Sr3La9Cu3Te2Se29 (space group P6_3) by ML-r2SCAN -> CBM effective mass 0.9 m_e
Rb3GaF6 (space group P21/c) by ML-r2SCAN -> CBM effective mass 0.5 m_e
RbIn4Br5 (space group I4/m) by ML-r2SCAN+rVV10 -> CBM effective mass 0.4 m_e
Na3In3Si3GeF22 (space group P312) by ML-r2SCAN -> CBM effective mass 1.4 m_e
CrUO4 (space group Pbcn) by ML-r2SCAN+U -> CBM effective mass 6 m_e
Ba4Re2O9(BO3) (space group Cm) by ML-r2SCAN -> CBM effective mass 5 m_e
BeBON (space group P-6m2) by ML-r2SCAN -> CBM effective mass 0.5 m_e
CsRb2TeF (space group Imm2) by ML-r2SCAN+rVV10 -> CBM effective mass 0.3 m_e